# Surrogate-model predictions (not first-principles results)

When Y6Pt5Cu (Immm) is calculated with ML-DFT-r2SCAN, the reflectance at the dip is 26 %.
We ran ML-DFT-r2SCAN on Rh₄NbMg₃ (Pm) and found that its reflectance at the dip is 51 %.
When AlAu₄Y (Cmmm) is calculated with ML-DFT-r2SCAN, the reflectance at the dip is 44 %.
We ran ML-DFT-r2SCAN on Sn₃Sc₅Se (P6₃/mcm) and found that its reflectance at the dip is 42 %.
We ran ML-DFT-r2SCAN on Nb₃O₂ (I4/mmm) and found that its reflectance at the dip is 47 %.
We ran ML-DFT-r2SCAN on Pt₁₃Mo₄BiAg₃Co (Pmmm) and found that its reflectance at the dip is 62 %.
We ran ML-DFT-r2SCAN on Pt₉LaSr₂ (R-3m) and found that its reflectance at the dip is 51 %.
We ran ML-DFT-r2SCAN on SnRh₂Ca₂ (P4/mbm) and found that its reflectance at the dip is 49 %.
When ordered TiCoRhIn₀.₅Al₀.₅ (P-4m2) is calculated with ML-DFT-r2SCAN, the reflectance at the dip is 48 %.
We ran ML-DFT-r2SCAN on Sr2Ni2Pt (Immm) and found that its reflectance at the dip is 45 %.
When Mn₃ScCa₂ (Cmmm) is calculated with ML-DFT-r2SCAN, the reflectance at the dip is 42 %.
When K6ScO8 (Fm-3m) is calculated with ML-DFT-r2SCAN, the reflectance at the dip is 2 %.